ML-r²SCAN+rVV10 predicts that amorphous Al64B20Si16 oxide (remark: a learned potential made the glass) has a density of 2.76 g/cm³.

ML-r²SCAN with HSE06 band edges predicts that Sb on Se's site in Tb3CuGeSe7 [P63] (remark: further charges may be stable; 4f levels left out) has a transition level above valence band (0/-1) of 0.84 eV.